{"compound": "BaCu4P2", "space_group": "P42/mnm", "method": "ML-PBEsol", "shear modulus [GPa]": 47.2}
{"compound": "Mo2ZnC", "space_group": "R-3m", "method": "ML-r2SCAN", "shear modulus [GPa]": 100}